Machine-learning estimates, not calculations

| Formula | Theory | Remark | Result |
|---|---|---|---|
| trigonal La2O3 (01-11) covered by triclinic HfZrO4 (001) [baddeleyite (001)] | ML-estimated r2SCAN+rVV10 | - | work of interfacial separation 2.18 J m-2 |
| BaB2O4 (11-20) covered by NiMnSb (111) | ML-estimated r2SCAN+rVV10 | this method failed a lab check: work of separation | work of interfacial separation 1.1 J m-2 |
| CeO2 (111) covered by LaRh (010) | ML-estimated r2SCAN+rVV10 | this method failed a lab check: work of separation | work of interfacial separation 1.55 J m-2 |
| Ca (001) coating on MgCO3 (10−14) | ML-estimated r2SCAN+rVV10 | this method failed a lab check: a work of adhesion's change between two substrates | work of separation (WoS) 0.66 J m-2 |
| Cu2CdSnTe4 (101) covered by PtGe (001) | ML-estimated r2SCAN+rVV10 | this method failed a lab check: work of separation | work of interfacial separation 1.29 J m-2 |
| orthorhombic SrZrO3 (001) covered by NdGa2 (10-11) | ML-estimated r2SCAN+rVV10 | this method failed a lab check: work of separation | work of interfacial separation 1.62 J m-2 |
| Sr2NI (10-14) covered by YbHg (110) | ML-estimated r2SCAN+rVV10 | this method failed a lab check: work of separation | work of interfacial separation 0.96 J m-2 |
| LiI (110) covered by AgLaOS (001) | ML-estimated r2SCAN+rVV10 | - | work of interfacial separation 0.82 J m-2 |
| Pt (110) covered by Ta3Al2C (100) | ML-estimated r2SCAN+rVV10 | - | work of interfacial separation 5.96 J m-2 |
| Fd-3m ZnAl2O4(110) on P-4m2 InGaSb2(100) [zincblende (110)] | ML-estimated r2SCAN+rVV10 | - | work of interfacial separation 0.58 J m-2 |
| Ta2AlC (0001) covered by ZrSi2 (010) | ML-estimated r2SCAN+rVV10 | - | work of interfacial separation 5.35 J m-2 |
| LaRh (111) covered by MgAg (100) | ML-estimated r2SCAN+rVV10 | - | work of interfacial separation 1.85 J m-2 |
| HfSi2 (021) covered by CuAu (001) | ML-estimated r2SCAN+rVV10 | - | work of interfacial separation 3.2 J m-2 |
| NaYS2 (10-14) covered by TmAu (100) | ML-estimated r2SCAN+rVV10 | this method failed a lab check: work of separation | work of interfacial separation 1.13 J m-2 |
| C2/m BiSe2(100) on F-43m TaRuSb(110) | ML-estimated r2SCAN+rVV10 | - | work of interfacial separation 2.59 J m-2 |
| Pnnm OsP2(010) on P212121 GeF2(101) | ML-estimated r2SCAN+rVV10 | - | work of interfacial separation 0.91 J m-2 |